Properties predicted by machine learning for known or invented materials

Calculations on the V_N⁰ defect in AlGa3N4 [P-43m] (nitrogen-rich environment) with ML-DFT-r2SCAN yield a formation enthalpy of 4.61 eV.
Calculations on the V_Te⁰ defect in Sc2Mg2Te5 [P6_3/mmc] (tellurium-rich environment) with ML-DFT-r2SCAN yield a formation enthalpy of 2.99 eV.
With ML-DFT-r2SCAN, we obtain for the V_B⁰ defect in Ni20Fe3B4 [I4/mmm] (boron-rich environment) a formation enthalpy of 1.55 eV.
With ML-r²SCAN+U, we obtain for a neutral O vacancy in Lu2Mn2O7 [Fd-3m] (O-rich) a formation enthalpy of 3.09 eV.